Wherever a method is named below, the value is a machine-learned estimate of what it would give, not a calculation or measurement. Some random noise has been added.

If ML-estimated HSE06 hybrid DFT is used for the Hf_i-Ta_W complex in 2H-tungsten disulfide (No. 194), the resulting binding energy (> 0 is attractive) for neutral pair from neutral constituents is 1.62 eV.
Within the ML-estimated HSE06 hybrid DFT approximation, the complex binding energy (energy released on pairing) for neutral defects for the (Sb$_\text{O}$–Sr$_\text{Al}$) defect complex in alpha-alumina (R-3c) takes the value 2.0 eV.
Checked the ML-estimated HSE06 hybrid DFT E<sub>b</sub> (energy released on pairing) for neutral pair from neutral constituents for C on Ce's site next to interstitial B in ceria (CeO2) (Fm-3m) and got about 4.4 eV.
For interstitial N next to interstitial Zr in wurtzite AlN (P63mc), ML-estimated HSE06 hybrid DFT gives the binding energy (positive if they attract) (between neutral defects) as about 4.80 eV.
According to ML-estimated HSE06 hybrid DFT, the complex binding energy for neutral pair from neutral constituents (positive if bound) for Mn on Si's site next to O on N's site in beta-Si3N4 (P63/m) equals about 4.8 eV.
For a vacancy of Ga next to interstitial Ni in wurtzite GaN (P63mc), we find the ML-estimated HSE06 hybrid DFT pair binding energy (positive if bound) for neutral defects to be 7.15 eV.
For a scandium substitutional on zinc adjacent to a zinc vacancy in zinc blende ZnSe, the binding energy Eb (energy cost of separating the pair) for neutral defects at the ML-estimated HSE06 hybrid DFT level of theory is 2.78 eV.
For a complex of a nickel-on-cadmium substitution and a nitrogen-on-tellurium substitution in zinc-blende cadmium telluride (#216), the association energy (isolated defects minus complex) for neutral defects expected from ML-estimated HSE06 hybrid DFT is 1.0 eV.
Within ML-estimated HSE06 hybrid DFT, the association energy (energy released on pairing) for neutral pair from neutral constituents for a niobium–molybdenum defect pair (NbGa–MoGa) in cubic gallium arsenide comes to about 0.3 eV.
